Estimated by a model fitted to DFT

At the surrogate r2SCAN+rVV10 level, P6/mmm BaAg5(10-10) on Cmcm InI(010) (remark: this method failed a lab check: work of separation) shows a work of separation of 0.84 J/m². According to surrogate r2SCAN+rVV10, Pt (111)/Mo2N (101) (anti-anatase structure) (remark: this method has passed no lab check, and failed one on pairs that react) has a work of separation of 3.96 J/m². According to surrogate r2SCAN+rVV10, monoclinic CoGe (001) grown on cubic HfW2 (100) has a work of separation of 5 J/m². According to surrogate r2SCAN+rVV10, CsCl-type LiTl (100) grown on cubic SrPd2 (100) has a work of separation of 1.81 J/m². At the surrogate r2SCAN+rVV10 level, orthorhombic PdGe (011) grown on tetragonal YB4 (100) shows a work of separation of 2.21 J/m². At the surrogate r2SCAN+rVV10 level, tetragonal ScVO4 (100) grown on tetragonal YPO4 (100) shows a work of separation of 1.7 J/m². At the surrogate r2SCAN+rVV10 level, hexagonal PtSn (10-10) grown on hexagonal WS2 (0001) (remark: this method failed a lab check: work of separation) shows a work of separation of 0.42 J/m². At the surrogate r2SCAN+rVV10 level, R-3m PdCoO2(0001) on P63/mmc Cr2AlC(0001) shows a work of separation of 6.7 J/m². According to surrogate r2SCAN+rVV10, Co (0001)/MoC (10−11) (tungsten carbide structure) (remark: this method has passed no lab check, and failed one on pairs that react) has a work of separation of 4.01 J/m². According to surrogate r2SCAN+rVV10, hexagonal NbN (10-12) grown on orthorhombic Ba3P4 (010) (remark: this method failed a lab check: work of separation) has a work of separation of 1.95 J/m². At the surrogate r2SCAN+rVV10 level, trigonal HfTe2 (0001) grown on tetragonal GeO2 (101) (remark: this method failed a lab check: work of separation) shows a work of separation of 0.32 J/m². According to surrogate r2SCAN+rVV10, hexagonal Hf5Ge3 (0001) grown on tetragonal MnPd (110) has a work of separation of 3.36 J/m². At the surrogate r2SCAN+rVV10 level, TaN (10-10) (P-6m2) grown on cubic Na2Se (111) (remark: this method failed a lab check: work of separation) shows a work of separation of 0.44 J/m². At the surrogate r2SCAN+rVV10 level, Fm-3m CaO(100) on Fm-3m LiCl(100) shows a work of separation of 0.35 J/m². At the surrogate r2SCAN+rVV10 level, hexagonal WC (10-10) grown on orthorhombic NbB (010) shows a work of separation of 5.37 J/m². At the surrogate r2SCAN+rVV10 level, cubic ScPt (110) grown on trigonal BeF2 (10-10) (remark: this method failed a lab check: work of separation) shows a work of separation of 1.31 J/m².